These calculated values have been blurred a little, so none is exact

Formula & Symmetry & Case & Functional & Remark & Result \\
\hline
InGaZnO$_4$ & P2/m, no. 10 & diffusion of interstitial lanthanum, ordered crystalline, charge state +3 & approximate r²SCAN & In r2SCAN another form that isn't compact lies up to 0.5 eV below the one that the barrier counts from & barrier to migration in the [0 1 0] direction 1.93 eV \\
α-Al2O3 & R-3c & C on O's site next to Zn on Al's site & approximate HSE & - & binding energy E$_b$ (neutral pair from neutral constituents, energy released on pairing) 2.65 eV \\
HfZrO$_4$ & Pc, no. 7 & gallium–yttrium complex ($\mathrm{Ga_{Hf}}$–$\mathrm{Y_{Hf}}$), ordered alloy structure & approximate HSE & the host may rearrange around Ga_Hf–Y_Hf(+2); the host may rearrange around Ga_Hf–Y_Hf(+1) & (+2/+1) CTL above the VBM 0.55 eV \\
cubic GaP & - & sulfur–sulfur complex ($\mathrm{S_{P}}$–$\mathrm{S_{P}}$) & approximate HSE & - & binding energy E$_b$ ($\mathrm{S_{P}}^{•}$ + $\mathrm{S_{P}}^{•}$ → ($\mathrm{S_{P}}$–$\mathrm{S_{P}}$)$^{••}$, energy released on pairing) -0.22 eV \\